Machine-learning estimates, not calculations

With ML-estimated r2SCAN, we obtain for P atom at an interstitial site carrying total charge +1 in zinc-blende CdTe a migration barrier of 0.62 eV.

Calculations on substitutional Ag on the Ga sublattice diffusing with a Ga vacancy [-5] in Ga2O3 (β-phase) with ML-estimated r2SCAN yield a diffusion barrier of 1.9 eV.